ML-DFT-r2SCAN predicts that MnFe2GaN in P4/mmm (remark: without LO-TO splitting) has a highest zone-center phonon frequency of 617 cm⁻¹.
ML-r²SCAN+U predicts that MoGeP₃O₁₁ in P312 (remark: without LO-TO splitting) has a highest zone-center phonon frequency of 1267 cm⁻¹.
ML-DFT-r2SCAN gives V₂CaCs₂O₇ in P4₂/mnm (remark: without LO-TO splitting) a highest zone-center phonon frequency of 965 cm⁻¹.
ML-DFT-r2SCAN gives SrGa₂P₄O₁₄ in C2/c (remark: without LO-TO splitting) a highest zone-center phonon frequency of 1251 cm⁻¹.
ML-DFT-r2SCAN gives Mn₃TiZrHf₃C in R3̄m (remark: without LO-TO splitting) a highest zone-center phonon frequency of 588 cm⁻¹.
ML-DFT-r2SCAN predicts that Lu4Sc2Cd2HgO12 in I41/acd (remark: without LO-TO splitting) has a highest zone-center phonon frequency of 660 cm⁻¹.
ML-r²SCAN+rVV10 gives CaBe2Sb2 in P-3m1 (remark: without LO-TO splitting) a highest zone-center phonon frequency of 442 cm⁻¹.
ML-DFT-r2SCAN gives Ta₃LaO₉ in Pmmm (remark: without LO-TO splitting) a highest zone-center phonon frequency of 913 cm⁻¹.
ML-DFT-r2SCAN predicts that Hg₃EuRbO₄ in Pnma (remark: without LO-TO splitting) has a highest zone-center phonon frequency of 606 cm⁻¹.
ML-r²SCAN+U predicts that Ti₃HfY₂O₁₀ in C2/c (remark: without LO-TO splitting) has a highest zone-center phonon frequency of 758 cm⁻¹.
ML-DFT-r2SCAN predicts that SmLiO₂ in P6₃/mmc (remark: without LO-TO splitting) has a highest zone-center phonon frequency of 639 cm⁻¹.